Task: estimate the ML-DD-RSH-CAM result for Si on Al's site in Al3RuO6 in R3 (remark: further charges may be stable).
Answer: ε(+1/0) − E_v 3.45 eV